Properties predicted by machine learning for possibly hypothetical materials:

Ag$_{2}$Cd$_{3}$Ga$_{3}$LiTe$_{9}$ (Cm) by ML-r²SCAN with spin–orbit coupling -> r2SCAN-calculated gap including spin-orbit effects 0.5 eV
BaO$_{4}$TlV (Pnma) by ML-r²SCAN with spin–orbit coupling -> r2SCAN-calculated gap including spin-orbit effects 3.8 eV
digallium tritelluride (P321) by ML-r²SCAN with spin–orbit coupling -> r2SCAN-calculated gap including spin-orbit effects 0.8 eV
Na$_{4}$O$_{5}$Te (P$\bar{1}$) by ML-r²SCAN with spin–orbit coupling -> r2SCAN-calculated gap including spin-orbit effects 3.0 eV
MgTl2HfS6 (P21) by ML-r²SCAN with spin–orbit coupling -> r2SCAN-calculated gap including spin-orbit effects 1.2 eV
Be$_{2}$Mg$_{3}$Nb$_{3}$O$_{12}$ (P$\bar{1}$) by ML-r²SCAN with spin–orbit coupling -> r2SCAN-calculated gap including spin-orbit effects 0.6 eV
lanthanum oxide nitrate (Aem2) by ML-r²SCAN with spin–orbit coupling -> r2SCAN-calculated gap including spin-orbit effects 3.3 eV
Ag$_{2}$O$_{5}$Zn$_{2}$ (P4$_{2}$mc) by ML-r²SCAN with spin–orbit coupling -> r2SCAN-calculated gap including spin-orbit effects 0.5 eV